Al2Fe3Co10Ni18 in R3 by ML-r2SCAN → hydrostatic bulk modulus 209 GPa
GdHfTa3Be4 in P4/mmm by ML-r2SCAN → hydrostatic bulk modulus 118 GPa
CeAlSb5As in P-1 by ML-r2SCAN → hydrostatic bulk modulus 37 GPa
RhNi4Ir2 in C2/m by ML-r2SCAN → hydrostatic bulk modulus 256 GPa
La3CaMg4 in P4/mmm by ML-r2SCAN → hydrostatic bulk modulus 32 GPa
Zr8In4Ag2Ge21Au4 in P-1 by ML-r2SCAN → hydrostatic bulk modulus 100 GPa
YCr2AsO8 in Cm by ML-r²SCAN+U → hydrostatic bulk modulus 106 GPa
YSc2Mo3 in P4/mmm by ML-r2SCAN → hydrostatic bulk modulus 102 GPa
Sr4SnTePt2Se9 in C2/m by ML-r²SCAN+rVV10 → hydrostatic bulk modulus 45 GPa
Ni4Zn5As4 in P-43m by ML-r2SCAN → hydrostatic bulk modulus 119 GPa
CsHg2AlTe4 in P3121 by ML-r2SCAN → hydrostatic bulk modulus 19 GPa
AgTa3O6 in P63/mcm by ML-r2SCAN → hydrostatic bulk modulus 147 GPa
BeGeP2 in I-42d by ML-r2SCAN → hydrostatic bulk modulus 91 GPa
Ti2V2Ga4Bi2Au3 in Pnma by ML-r2SCAN → hydrostatic bulk modulus 90 GPa
Sb6O7(SO4)2 in Ccc2 by ML-r2SCAN → hydrostatic bulk modulus 37 GPa
LiSrCuO2 in P4122 by ML-r2SCAN → hydrostatic bulk modulus 78 GPa